Surrogate-model predictions

SiC (space group P63mc), diffusing S interstitials with charge -2, 4H / ML-r2SCAN / activation energy for migration 1.55 eV